Formula & Theory & Remark & Result \\
\hline
ZnO/In$_{0.0625}$Al$_{0.3125}$Ga$_{0.625}$N heterostructure, (0001) orientation, at the in-plane lattice constant of GaN & ML-HSE06 with spin–orbit coupling & this method failed a lab check & valence-band offset (ZnO minus In$_{0.0625}$Al$_{0.3125}$Ga$_{0.625}$N) 0.23 eV \\
Zn$_x$Cd$_{1-x}$Te (x = 0.0625)/CdTe heterostructure, (001) orientation, at the in-plane lattice constant of CdTe & ML-HSE06 with spin–orbit coupling & this method failed a lab check & valence-band offset (Zn$_{0.0625}$Cd$_{0.9375}$Te minus CdTe) 0.01 eV \\
In$_x$Ga$_{1-x}$As (x = 0.9375)/InSb heterostructure, (110) orientation, at the in-plane lattice constant of In$_{0.5625}$Al$_{0.4375}$P & ML-HSE06 with spin–orbit coupling & this method failed a lab check & valence-band offset (In$_{0.9375}$Ga$_{0.0625}$As minus InSb) -1.06 eV \\
In$_x$Ga$_{1-x}$P (x = 0.75)/Hg$_x$Cd$_{1-x}$S (x = 0.1875) heterostructure, (001) orientation, at the in-plane lattice constant of InP & ML-HSE06 with spin–orbit coupling & this method failed a lab check & valence-band offset (In$_{0.75}$Ga$_{0.25}$P minus Hg$_{0.1875}$Cd$_{0.8125}$S) 0.76 eV \\
AlAs/In$_{0.4375}$Al$_{0.4375}$Ga$_{0.125}$As heterostructure, (001) orientation, at the in-plane lattice constant of GaSb & ML-HSE06 with spin–orbit coupling & this method failed a lab check & valence-band offset (AlAs minus In$_{0.4375}$Al$_{0.4375}$Ga$_{0.125}$As) -0.14 eV \\
GaAs/InAs$_{0.5}$P$_{0.25}$Sb$_{0.25}$ heterostructure, (110) orientation, at the in-plane lattice constant of AlAs$_{0.125}$Sb$_{0.875}$ & ML-HSE06 with spin–orbit coupling & this method failed a lab check & valence-band offset (GaAs minus InAs$_{0.5}$P$_{0.25}$Sb$_{0.25}$) 0.07 eV \\
MgO/In0.3125Al0.1875Ga0.5N on GaN(0001) & ML-HSE06 with spin–orbit coupling & this method failed a lab check & valence-band offset (MgO minus In$_{0.3125}$Al$_{0.1875}$Ga$_{0.5}$N) -0.95 eV \\
Zn0.0625Cd0.9375Se/Zn0.4375Cd0.5625Se on InP(001) & ML-HSE06 with spin–orbit coupling & this method failed a lab check & valence-band offset (Zn$_{0.0625}$Cd$_{0.9375}$Se minus Zn$_{0.4375}$Cd$_{0.5625}$Se) 0.08 eV \\